Learned estimates of DFT results for real and hypothetical materials:

According to ML-r²SCAN, a neutral vacant Nb site (VNb) in hexagonal Nb2NS [No. 194] (niobium chemical potential at its upper limit) has a defect formation energy of 0.64 eV.